These calculated values have been blurred a little, so none is exact

Formula  Space group  System  Theory  Remark  Result
wurtzite GaN  -  P_N substitution beside substitutional O on the N sublattice  approximate HSE06  -  equilibrium binding energy at the conduction band's bottom 0.13 eV
alpha-Al2O3  R-3c  C substituting for O paired with Ti replacing an Al atom  approximate HSE06  C_O–Ti_Al(-3) has rearranged away from the named sites  binding energy (positive if they attract) (Fermi level at the conduction band's bottom) -0.89 eV
wurtzite ZnO  -  nearest-neighbour pair of one H atom in an interstitial position and the Cu-on-Zn substitution  approximate HSE06  -  transition level below conduction band (+1/0) 1.05 eV
ferroelectric orthorhombic HfO2  -  silicon at a hafnium site next to a tantalum atom occupying a hafnium site  approximate HSE06  some electrons of Si_Hf–Ta_Hf(-6) may be the host's own; Si_Hf–Ta_Hf(-6) may not be converged; some electrons of Si_Hf–Ta_Hf(-7) may be the host's own; Si_Hf–Ta_Hf(-7) may not be converged; the host may rearrange around Si_Hf–Ta_Hf(-6)  E(-6/-7) − E_VBM 6.37 eV
bixbyite In2O3  -  N(i) carrying total charge +3  approximate r2SCAN  -  rate-limiting migration barrier (in all three dimensions) 1.14 eV
Ga2O3  C2/m  interstitial fluorine diffusion, β-phase, charge -1  approximate HSE06  -  energy barrier for diffusion (excluding formation) (along [0 1 0]) 0.27 eV
C  Fd-3m  S-on-C substitution immediately neighbouring a single Al atom replacing C  approximate HSE06  -  complex binding energy with E_F at the conduction band's bottom 0.27 eV
wurtzite AlN  -  nearest-neighbour configuration of Ca occupying one Al site and one S atom in place of a host N atom  approximate HSE06  -  transition level for +2/+1 relative to the VBM 0.16 eV